crystal  method  remark  work of adhesion [J/m²]
bilayer MgCu3Br2(OH)6  ML-r2SCAN+rVV10  this method failed a lab check  0.684
stack of two LiI(H2O)2 monolayers  ML-r2SCAN+rVV10  this method failed a lab check  0.346
stack of two CrP2S7 monolayers  ML-r2SCAN+rVV10  this method failed a lab check  0.222
bilayer CdC4O2H4I2  ML-r2SCAN+rVV10  this method failed a lab check  0.237
stack of two Bi3Te4 monolayers  ML-r2SCAN+rVV10  this method failed a lab check  0.332
stack of two NbO2Cl monolayers  ML-r2SCAN+rVV10  this method failed a lab check  0.257
stack of two RbI(H2O)2 monolayers  ML-r2SCAN+rVV10  this method failed a lab check  0.381
stack of two WSb2S4 monolayers  ML-r2SCAN+rVV10  this method failed a lab check  0.340
stack of two VOsTe4 monolayers  ML-r2SCAN+rVV10  this method failed a lab check  0.373
stack of two Nb3IrPd8 monolayers  ML-r2SCAN+rVV10  this method failed a lab check  0.421
stack of two Ta2PdTe6 monolayers  ML-r2SCAN+rVV10  this method failed a lab check  0.352
bilayer HfNbSe4  ML-r2SCAN+rVV10  this method failed a lab check  0.337
stack of two WSe2 monolayers  ML-r2SCAN+rVV10  this method failed a lab check  0.350
stack of two SbAsO3 monolayers  ML-r2SCAN+rVV10  this method failed a lab check  0.358
stack of two CrNaAs2S6 monolayers  ML-r2SCAN+rVV10  this method failed a lab check  0.255
stack of two ThLaS6 monolayers  ML-r2SCAN+rVV10  this method failed a lab check  0.319
bilayer ReSeS  ML-r2SCAN+rVV10  this method failed a lab check  0.333
stack of two Ti3S4Te monolayers  ML-r2SCAN+rVV10  this method failed a lab check  0.341
bilayer SnSb2Te4  ML-r2SCAN+rVV10  this method failed a lab check  0.326
bilayer SnHCl  ML-r2SCAN+rVV10  this method failed a lab check  0.322
stack of two ThSe3 monolayers  ML-r2SCAN+rVV10  this method failed a lab check  0.277
stack of two PbSb2S4 monolayers  ML-r2SCAN+rVV10  this method failed a lab check  0.290
bilayer Sb2TeS2  ML-r2SCAN+rVV10  this method failed a lab check  0.298
bilayer CuCSeO3F3  ML-r2SCAN+rVV10  this method failed a lab check  0.201
bilayer SnP2  ML-r2SCAN+rVV10  this method failed a lab check  0.360
stack of two CrGeTe3 monolayers  ML-r2SCAN+rVV10  this method failed a lab check  0.286
stack of two CoTe4I monolayers  ML-r2SCAN+rVV10  this method failed a lab check  0.369
stack of two CsPH2O2 monolayers  ML-r2SCAN+rVV10  this method failed a lab check  0.181
stack of two La2S5 monolayers  ML-r2SCAN+rVV10  this method failed a lab check  0.346
stack of two TaSe3 monolayers  ML-r2SCAN+rVV10  this method failed a lab check  0.381
stack of two HgInGaS4 monolayers  ML-r2SCAN+rVV10  this method failed a lab check  0.331
stack of two ZrSeS monolayers  ML-r2SCAN+rVV10  this method failed a lab check  0.278